Properties predicted by machine learning for real and hypothetical materials.

Within ML-r²SCAN+U, Ag3PuF8 (space group C2/m) (remark: without LO-TO splitting) is found to have a highest zone-center phonon frequency of 484 cm-1.
Within ML-PBEsol+U, Cu2O10Sc3Si2 (space group P21/c) (remark: without LO-TO splitting) is found to have a highest zone-center phonon frequency of 994 cm-1.
Within ML-r²SCAN+U, O8PtRbS2 (space group P-1) (remark: without LO-TO splitting) is found to have a highest zone-center phonon frequency of 1267 cm-1.
NbO4Sc (space group P21/c) was studied in ML-r2SCAN meta-GGA (remark: without LO-TO splitting), where its highest zone-center phonon frequency equals 832 cm-1.
Cd4Be3Si3O12Se (space group P-43n) was studied in ML-r2SCAN meta-GGA (remark: without LO-TO splitting), where its highest zone-center phonon frequency equals 1010 cm-1.
Within ML-r2SCAN meta-GGA, Sc7GaSi3Te18 (space group P-3) (remark: without LO-TO splitting) is found to have a highest zone-center phonon frequency of 395 cm-1.
BaCoF6Mg (space group P-31c) was studied in ML-r²SCAN+U (remark: without LO-TO splitting), where its highest zone-center phonon frequency equals 505 cm-1.
Hf3O4 (space group Immm) was studied in ML-r2SCAN meta-GGA (remark: without LO-TO splitting), where its highest zone-center phonon frequency equals 592 cm-1.